Machine-learning estimates, not calculations

crystal; theory; remark; work of separation [J m-2]
Al(111)/Na₂S₅(001) junction; ML-estimated r2SCAN+rVV10; this method failed a lab check: work of separation; 1.3
NiAl(110)/Ru(101̄1) junction; ML-estimated r2SCAN+rVV10; -; 4.26
Ta(110)/Te₂O₅(101̄) junction; ML-estimated r2SCAN+rVV10; this method failed a lab check: work of separation; 5.32
TaB(010)/SrTl(110) junction; ML-estimated r2SCAN+rVV10; -; 2.58